Properties predicted by machine learning for known or invented materials (not calculations)

Crystal	Symmetry	Functional	Resistivity at 300 K [μΩ cm]
Zr2MgC	P63/mmc	ML-r²SCAN	27.0